Approximate values from a learned model

ML-r²SCAN with HSE06's shift gives glassy Ti<sub>0.57</sub>Bi<sub>0.24</sub>Ga<sub>0.15</sub>Ta<sub>0.04</sub>O<sub>1.825</sub> (remark: a learned potential made the glass; this method failed a lab check) a n at 633 nm of 2.345.
ML-r2SCAN predicts that tetragonal Ti<sub>5</sub>PdMg<sub>4</sub> in #123 has a N(E<sub>F</sub>) with SOC of 0.588 per eV per atom.
ML-r²SCAN+rVV10 shifted to the HSE06 gap gives trigonal CeMo<sub>2</sub>O<sub>8</sub> in #164 an Abbe value of 15.2.
ML-r2SCAN gives monoclinic HoCo4SnIr4 intermetallic in P2/m an ε<sub>2</sub>^inter(5 eV) of 8.13.
ML-r²SCAN+rVV10 gives monoclinic Rb<sub>6</sub>SeI<sub>2</sub>Cl<sub>2</sub> in #12 an estimated E<sub>g</sub>^dir (with SOC) of 2.31 eV.
ML-LDA predicts that orthorhombic NaSi<sub>2</sub>N<sub>3</sub> in #36 has an estimated minimum direct band gap of 4.52 eV.
ML-r2SCAN predicts that RuAs3 in Im-3 has a charge-current spin polarization P<sub>j</sub> of -15 %.
ML-r²SCAN with spin–orbit coupling gives rhombohedral Li<sub>2</sub>BaSnS<sub>4</sub> in #161 a conduction-band spin splitting of 0.0 meV.
ML-HSE06 gives Al5As2PSe3 in Pmm2 an electronic contribution to the polarizability of 38.6 Å³ per formula unit.
ML-r²SCAN+rVV10 and r²SCAN gives hexagonal Mo<sub>3</sub>N<sub>2</sub>Se<sub>4</sub> in #187 a hole polaron effective mass of 0.91 mₑ.
ML-r2SCAN predicts that a (130)-oriented orthorhombic LaCo surface in #63 has an azimuthally averaged tensile surface stress of 1.09 N/m.
ML-r²SCAN+rVV10 with HSE06 band edges predicts that an I dopant on a Se site in cubic Zn<sub>4</sub>TeSe<sub>3</sub> in #215 (at the defect's most favorable μ limit) (remark: further charges may be stable) has a defect formation energy at the valence band maximum (q = 0) of 1.52 eV.